{"compound": "tetragonal AgAsS2Sc2(100) surface", "space_group": "No. 119", "system": "from the bulk band edges", "method": "ML-r2SCAN+rVV10", "E_vac − E_VBM [eV]": 4.7}